To the reader: each result here is what a machine-learned model estimates the named functional would give, not a calculation or measurement. Some random noise has been added.

Q: What is the surrogate HSE06 pair binding energy (neutral charge states, negative if unbound) for the 1NN complex of the Zr-on-Si substitution with the Nb-on-Si substitution in SiGe, ordered as zinc blende (the real alloy is random)? A: about 0.95 eV.
What does surrogate HSE06 give for the incremental interstitial binding energy of the defect in Ge (Fd-3m) made by adding one Na atom in an interstitial position to a vacant site bordered by one S in substitutional positions (remark: all defects neutral)? 2.06 eV.
In the surrogate HSE06 description of a vacancy whose nearest neighbours include one Mg and three P in germanium, the total binding energy (neutral cluster relative to all its separate neutral parts, positive if bound) is about 6.1 eV.
Surrogate HSE06 puts the total vacancy-dopant binding energy for the vacancy-centred Ga3PV cluster in Ge (remark: all defects neutral) at 3.13 eV.
The surrogate HSE06 cumulative binding energy for the InSeV complex in germanium (remark: all defects neutral) is 3.6 eV.
Question: For the Fe_i defect and interstitial Al side by side in SiGe, ordered as zinc blende (the real alloy is random), what is the neutral-pair binding energy in surrogate HSE06? Answer: 1.21 eV.
The predicted sequential binding energy (energy with which the preformed neutral cluster holds one further neutral interstitial) for the S interstitial bound to a single PV defect in germanium, using surrogate HSE06, is 3.3 eV.
Surrogate HSE06 puts the pairwise binding energy for F at a site normally held by Ge paired with an interstitial N atom at nearest-neighbour distance in SiGe, ordered as zinc blende (the real alloy is random) (remark: all defects neutral) at 3.6 eV.
We consider SiGe, ordered as zinc blende (the real alloy is random) containing substitutional vanadium on the Si site and an interstitial S atom as nearest neighbours, for which the surrogate HSE06 association energy (energy released on pairing, with all species neutral) is 2.2 eV.
The short answer is that the surrogate HSE06 binding energy for a pair of adjacent defects in silicon comprising an interstitial Co atom and substitutional Sn (remark: all defects neutral) is 0.4 eV.
